Predictions of a model fitted to DFT (not calculations)

Pd3B(001) [Pnma] contact on ZnSnSb2(110) [I-42d]; ML-r²SCAN+rVV10 with HSE06 band edges (remark: this method failed a lab check); electron Schottky barrier: 0.3 eV
orthorhombic Ag2Tl2GeTe4 (Fmm2), point defect V_{Te}^{×}, Te-rich; ML-r2SCAN meta-GGA; defect formation energy: 1.1 eV